Neural-network predictions for real and hypothetical materials (not calculations):

- Na2AmTiO6 (space group P4/mmm): ML-DFT-r2SCAN cohesive energy 5.07 eV/atom
- Zr5Pb3S (space group P6_3/mcm): ML-DFT-r2SCAN cohesive energy 5.15 eV/atom
- Ta4Fe3Sb2 (space group Pmmn): ML-DFT-r2SCAN cohesive energy 5.80 eV/atom
- Zn3GeS4 (space group Pm-3m): ML-r2SCAN+rVV10 cohesive energy 3.21 eV/atom
- Gd3Os (space group R-3): ML-DFT-r2SCAN cohesive energy 5.20 eV/atom
- Ti3Cr2Si3 (space group C2/m): ML-DFT-r2SCAN cohesive energy 4.91 eV/atom
- LiBe2PH2 (space group P2_1/m): ML-DFT-r2SCAN cohesive energy 3.25 eV/atom
- GaTi2Ir2 (space group P4/mbm): ML-DFT-r2SCAN cohesive energy 6.03 eV/atom